orthorhombic NH6TaP2O6 (Cmc21, orthorhombic) / ML-r2SCAN+U+rVV10 shifted to the HSE06 gap / efficiency of an ideal solar cell 0.5 μm thick by direct absorption: 0.1 %
monoclinic Zn8Y3 (C2/m, monoclinic) / ML-r2SCAN / elastic constant (C66): 51.0 GPa
monoclinic Li4GeRuS6 (C2, monoclinic) / ML-r2SCAN / electron density of states mass: 5.4 m_e
AgInSSe (R3m) / ML-r2SCAN+rVV10 / elastic constant (C12): 55 GPa
SiGe (Ge content 84.375%)/SiGe (Ge content 9.375%) heterojunction on a (001) Si0.875Sn0.125 substrate / ML-HSE06 with spin–orbit coupling / predicted first layer's gap: 0.81 eV
PdPt4Ag (P4/mmm) / ML-r2SCAN / least unscreened plasma energy over polarisations: 4.88 eV
orthorhombic Zn2Nd (Imma, orthorhombic) / ML-r2SCAN / mean sound speed: 2.13 km/s
orthorhombic GdInCa2O5 (Ima2, orthorhombic) / ML-r2SCAN / strongest infrared line: 280 cm-1